| compound | space group | theory | average linear thermal expansion coefficient at 300 K [10⁻⁶/K] |
|---|---|---|---|
| Be3Si3Bi2P4 | P21, #4 | ML-DFT (r2SCAN) | 5.9 |